Surrogate-model predictions

| crystal | case | method | migration barrier [eV] |
|---|---|---|---|
| monoclinic hafnium oxide | vacancy-assisted diffusion of substitutional Se on O sites, neutral | estimated HSE06 | 3.36 |